# Estimates from a network trained on simulations for real and hypothetical materials (not first-principles results)

Q: What does ML-r²SCAN+rVV10 with HSE06 band edges give for a sodium iodide (110)/aluminum phosphide (110) stack?
A: The CBO (film relative to the substrate) is 1.0 eV.

Q: What does ML-r²SCAN+rVV10 with HSE06 band edges give for a lead fluorobromide (001)/tetragonal barium titanate (210) stack?
A: The CBO (film relative to the substrate) is -1.1 eV.

Q: What does ML-r²SCAN+rVV10 with HSE06 band edges give for a barium oxide (100)/Rb$_2$P$_3$(011) stack?
A: The CBO (film relative to the substrate) is 0.4 eV.

Task: estimate the ML-r²SCAN+rVV10 with HSE06 band edges result for a zinc chromite (100)/TiP$_2$S$_6$(110) stack.
Answer: CBO (film relative to the substrate) 1.4 eV

Task: estimate the ML-r²SCAN+rVV10 with HSE06 band edges result for a cubic cesium lead bromide (100)/AlGaN$_2$(010) [wurtzite (10-10)] stack.
Answer: CBO (film relative to the substrate) -1.7 eV

Q: What does ML-r²SCAN+rVV10 with HSE06 band edges give for an arsenic telluride (100)/silver orthosilicate (101) stack?
A: The CBO (film relative to the substrate) is -0.6 eV.

Task: estimate the ML-r²SCAN+rVV10 with HSE06 band edges result for a Ga$_2$AsP(100) [zincblende (110)]/SrMg$_2$Sb$_2$(0001) stack.
Answer: CBO (film relative to the substrate) 0.3 eV

Task: estimate the ML-r²SCAN+rVV10 with HSE06 band edges result for F-43m CdTe(110) on Fm-3m CaSe(100), fit 2.
Answer: CBO (film relative to the substrate) -1.2 eV

Q: What does ML-r²SCAN+rVV10 with HSE06 band edges give for a zinc germanium phosphide (110)/strontium molybdate (001) stack?
A: The CBO (film relative to the substrate) is 0.4 eV.

Task: estimate the ML-r²SCAN+rVV10 with HSE06 band edges result for a cubic boron nitride (110)/lithium tantalate (11$\bar{2}$0) stack.
Answer: CBO (film relative to the substrate) 2.5 eV

Task: estimate the ML-r²SCAN+rVV10 with HSE06 band edges result for a Ba$_3$As$_2$O$_8$(0001)/GST124(0001) stack.
Answer: CBO (film relative to the substrate) 4.7 eV

Task: estimate the ML-r²SCAN+rVV10 with HSE06 band edges result for a cesium hydride (100)/Bi$_2$Te$_2$Se(0001) stack.
Answer: CBO (film relative to the substrate) 3.6 eV

Q: What does ML-r²SCAN+rVV10 with HSE06 band edges give for a zinc aluminate (110)/beryllium oxide (0001)A stack?
A: The CBO (film relative to the substrate) is -2.7 eV.

Task: estimate the ML-r²SCAN+rVV10 with HSE06 band edges result for a calcium fluoride (111)/calcium titanate (100) stack, fit 2.
Answer: CBO (film relative to the substrate) 3.3 eV

Q: What does ML-r²SCAN+rVV10 with HSE06 band edges give for a potassium fluoride (100)/magnesium ditelluride (100) stack?
A: The CBO (film relative to the substrate) is 3.8 eV.

Q: What does ML-r²SCAN+rVV10 with HSE06 band edges give for a manganese telluride (0001)/silicon(111) stack?
A: The CBO (film relative to the substrate) is 0.3 eV.